Machine-learning estimates, not calculations

[estimated r²SCAN+rVV10] cubic lanthanum antimonide (100) covered by C40 niobium digermanide (10-10): work of separation = 1.5 J/m²
[estimated r²SCAN+rVV10] monoclinic bismuth dioxide (100) covered by cubic SiGe(110): work of separation = 2 J/m²